Properties predicted by machine learning for materials that may not exist

We ran ML-DFT (r2SCAN) on the Sc3RuC4/GaAs (110) interface and found that its interface energy is -0.2 J/m².

When crystalline W3PtN4 on amorphous ZrO2, interfacial oxygen 4.5 nm⁻² is calculated with ML-DFT (r2SCAN) (remark: a learned potential made the glass; this method failed a lab check), the effective work function is 4.8 eV.

When Pt (100)/GaP (110) is calculated with ML-r2SCAN+rVV10 with HSE06 band edges (remark: this method failed a lab check), the electron barrier is 1.2 eV.

When Al5 Eu4 Zr1 (#79) is calculated with ML-r2SCAN+rVV10, the predicted band gap is 0.0 eV.